Within ML-r²SCAN with HSE06's shift, amorphous Mo54Zr27La19 oxide (remark: a learned potential made the glass; this method failed a lab check) is found to have a predicted Eg (Tauc) of 4.14 eV.

Within ML-r²SCAN with HSE06's shift, melt-quenched amorphous Ge–As–Te–Se (35 at.% Ge, 10 at.% As, 16 at.% Te and 39 at.% Se) (remark: a learned potential made the glass; this method failed a lab check) is found to have a predicted Eg (Tauc) of 0.92 eV.

Within ML-r²SCAN with HSE06's shift, melt-quenched amorphous Zr0.46Al0.31Hf0.23Ox (remark: a learned potential made the glass; this method failed a lab check) is found to have a predicted Eg (Tauc) of 5.31 eV.

Within ML-r²SCAN with HSE06's shift, melt-quenched amorphous AlZrLaOx (Al:Zr:La = 78:14:8) (remark: a learned potential made the glass; this method failed a lab check) is found to have a predicted Eg (Tauc) of 5.80 eV.

Within ML-r²SCAN with HSE06's shift, amorphous Hf81Fe19 oxynitride with 18% N (remark: a learned potential made the glass; this method failed a lab check) is found to have a predicted Eg (Tauc) of 3.68 eV.

Within ML-r²SCAN with HSE06's shift, melt-quenched amorphous Ta0.7La0.15Ga0.15Ox (remark: a learned potential made the glass; this method failed a lab check) is found to have a predicted Eg (Tauc) of 4.82 eV.

melt-quenched amorphous In–Al–Te (9 at.% In, 9 at.% Al and 82 at.% Te) was studied in ML-r²SCAN with HSE06's shift (remark: a learned potential made the glass; this method failed a lab check), where its predicted Eg (Tauc) equals 0.69 eV.

melt-quenched amorphous La0.68Hf0.32Ox was studied in ML-r²SCAN with HSE06's shift (remark: a learned potential made the glass; this method failed a lab check), where its predicted Eg (Tauc) equals 5.23 eV.

amorphous Hf54Nb19Al14N13 oxide was studied in ML-r²SCAN with HSE06's shift (remark: a learned potential made the glass; this method failed a lab check), where its predicted Eg (Tauc) equals 4.19 eV.

Within ML-r²SCAN with HSE06's shift, melt-quenched amorphous Zr–Ge–Te (29 at.% Zr, 40 at.% Ge and 31 at.% Te) (remark: a learned potential made the glass; this method failed a lab check) is found to have a predicted Eg (Tauc) of 1.36 eV.

Within ML-r²SCAN with HSE06's shift, melt-quenched amorphous Si-Zr-O-N (cation ratio Si:Zr = 67:33, N/(N+O) = 0.15) (remark: a learned potential made the glass; this method failed a lab check) is found to have a predicted Eg (Tauc) of 4.57 eV.

melt-quenched amorphous Sn–Ge–As (18 at.% Sn, 59 at.% Ge and 23 at.% As) was studied in ML-r²SCAN with HSE06's shift (remark: a learned potential made the glass; this method failed a lab check), where its predicted Eg (Tauc) equals 0.28 eV.